Surrogate-model predictions

According to ML-estimated r2SCAN+rVV10, a HfSiS(001)/GeS(001) junction (remark: this method failed a lab check: work of separation) has a work of separation of 0.47 J/m². According to ML-estimated r2SCAN+rVV10, a PdHg(110)/Y3Ge4(001) junction has a work of separation of 1.9 J/m². According to ML-estimated r2SCAN+rVV10, a HfB2(0001)/GdAlO3(110) junction (remark: this method failed a lab check: work of separation) has a work of separation of 2.72 J/m². At the ML-estimated r2SCAN+rVV10 level, Fm-3m Cu(110) on R-3c RhF3(10-14) (remark: this method failed a lab check: work of separation) shows a work of separation of 2.51 J/m².